About these data: all values are estimated by a machine-learned model of the named method and are neither calculated nor measured. Some random noise has been added.

Estimated interfacial segregation energy (energy at the preferred interface site, taking the semiconductor interior as zero) for a single Te atom replacing Si at the interface of Si(001) with an overlayer of VRh (remark: an idealized interface) (estimated r2SCAN): -1.9 eV.
When a complex of one Fe atom in place of a host Si atom and one Cu atom in an interstitial position at nearest-neighbour separation in Si2N2O is treated with estimated HSE06, the binding energy (energy released when two neutral defects form a neutral pair) is 5.5 eV.
Checked the estimated r2SCAN best-site segregation energy (interface minus semiconductor interior) for an extra H atom between lattice sites at the interface of Si(001) with an overlayer of amorphous SiO2 (remark: an idealized interface; a learned potential made the glass) and got -0.8 eV.
According to estimated HSE06, the binding energy (energy released when two neutral defects form a neutral pair) for an extra Ni atom between lattice sites and Mg at a site normally held by In in adjacent positions in the InP (F-43m) lattice equals 1.32 eV.
The table lists the estimated r2SCAN interface segregation energy for a single B interstitial where PtSn4 (relaxed from COD 1522862) meets Si(110) (remark: an idealized interface) as -3.4 eV.
